Values estimated by a neural network for possibly hypothetical materials (not first-principles results)

- Y3AsSe6 (Cmc21, No. 36), (001)-oriented surface: ML-r²SCAN+rVV10 surface energy γ 0.51 J/m^2